Surrogate-model predictions

We ran ML-estimated HSE06 on the first-neighbour pair formed by Fe substituting for Ga and Al occupying one Ga site in β-Ga2O3 (remark: shallow levels aren't counted) and found that its 0/-1 charge-state transition energy above the VBM is 3.78 eV. When the Nb_B-Ti_B complex in BN in F-43m is calculated with ML-predicted HSE06, the binding energy (positive if they attract) (Fermi level at the valence band's top) is -1.03 eV. We ran ML-estimated HSE06 on the 1NN complex of an interstitial C atom with the Be interstitial in zinc-blende GaAs in F-43m and found that its neutral complex dissociation energy is 1.89 eV. We ran ML-HSE06 on Zr at a Si site beside a Zn_Si substitution in α-quartz SiO2 in P3221 and found that its binding energy associated with Zn_Si(-2) + Zr_Si(0) → Zn_Si–Zr_Si(-2) is 0.04 eV. We ran ML-estimated HSE06 on an Al atom occupying a La site paired with a Fe_La substitution in hexagonal La2O3 and found that its complex binding energy for total charge +1 is 0.28 eV. We ran surrogate HSE06 on a Si atom occupying an O site next to a H atom at an interstitial site in rutile SnO2 (remark: shallow levels aren't counted) and found that its +7/+5 thermodynamic level below the CBM is 2 eV. We ran ML-predicted HSE06 on the B_Zr-Ga_Hf complex in HfZrO4 in Pc (an ordered alloy) and found that its binding energy of the complex formed via B_Zr(0) + Ga_Hf(0) → B_Zr–Ga_Hf(0) is 1.09 eV. We ran ML-estimated HSE06 on a nearest-neighbor pair of the oxygen vacancy and substitutional carbon on the oxygen sublattice in wurtzite ZnO and found that its binding energy with the Fermi level at mid-gap is 0.38 eV. When K in place of one In atom beside Al on the In site in bixbyite In2O3 in Ia-3 is calculated with surrogate HSE06 (remark: shallow levels aren't counted), the E(-1/-2) − E_VBM is 1.45 eV. When Al on the Zn site paired with Si at an O site in InGaZnO4 in P2/m (an ordered alloy) is calculated with surrogate HSE06 (remark: shallow levels aren't counted), the thermodynamic +5/+3 level above the valence band is 1.11 eV. We ran ML-predicted HSE06 on the Al_Si-Ni_Si pair in diamond cubic Si (remark: shallow levels aren't counted) and found that its transition level below conduction band (0/-1) is 0.51 eV. We ran ML-HSE06 on a selenium atom occupying an oxygen site beside scandium substituting for zirconium in m-ZrO2 and found that its pair binding energy at total charge +4 is 1.13 eV. We ran ML-predicted HSE06 on Lu on Hf's site next to Te on O's site in monoclinic HfO2 and found that its binding energy (attraction positive) for Lu_Hf(-1) + Te_O(+2) → Lu_Hf–Te_O(+1) is 0.91 eV. When germanium replacing a gallium atom paired with an iron atom at an interstitial site in wurtzite GaN is calculated with ML-estimated HSE06, the binding energy (positive if they attract) (Ge_Ga(+1) + Fe_i(0) → Ge_Ga–Fe_i(+1)) is 0.02 eV. We ran ML-HSE06 on Sb on Ge's site next to interstitial vanadium (V, which isn't a vacancy) in diamond-cubic Ge in Fd-3m and found that its Eb for (Sb_Ge–vanadium_i)^2+ from Sb_Ge^+ + vanadium_i^+ (energy released on pairing) is -0.12 eV. When the Al_Zn-Na_i pair in ZnTe in F-43m is calculated with surrogate HSE06 (remark: shallow levels aren't counted), the +2/0 ionization level above the VBM is 2.14 eV. When W on the Al sublattice as a nearest neighbour of Y at a site normally held by Al in α-Al2O3 is calculated with ML-estimated HSE06 (remark: shallow levels aren't counted), the -2/-3 level relative to the VBM is 7.74 eV. We ran estimated HSE06 on a complex of substitutional Cl on the C sublattice and S at a C site in 4H-SiC in P63mc (remark: shallow levels aren't counted) and found that its ε(+3/+1) − E_V is 1.87 eV. We ran ML-predicted r2SCAN on Cl on the N site paired with a N vacancy in TaN (WC-type) and found that its diffusion barrier is 4.74 eV. We ran ML-predicted HSE06 on substitutional Mo on the Al site with Ta substituting for La as its nearest neighbour in rhombohedral LaAlO3 and found that its charge-conserving binding energy for Mo_Al(+1) + Ta_La(+1) → Mo_Al–Ta_La(+2) is 0.39 eV. We ran ML-HSE06 on a nearest-neighbor pair of a P_O substitution and substitutional K on the Sc sublattice in bixbyite Sc2O3 (remark: shallow levels aren't counted) and found that its transition level below conduction band (+1/-1) is 2.58 eV. We ran surrogate HSE06 on an As atom occupying an O site paired with K at a Sn site in α-SnO and found that its binding energy (positive if they attract) (As_O(-1) + K_Sn(-1) + 2 h⁺ → As_O–K_Sn(0)) is 0.6 eV. We ran surrogate HSE06 on the As_Te-Sr_Cd complex in zinc-blende CdTe and found that its complex binding energy, As_Te(+1) + Sr_Cd(0) → As_Te–Sr_Cd(+1) is 0.38 eV. We ran ML-estimated HSE06 on Nb on the C site paired with a C vacancy in charge state 0 in C (diamond-cubic) and found that its migration barrier is 8 eV.